1. BaLaO2 (C2/m): ML-r²SCAN vibrational free energy F_vib at T = 50 K 35.5 meV atom⁻¹
2. Ti2Ga8Co2NiAg2Pt (P1): ML-r²SCAN d ln M/d ln V 4.62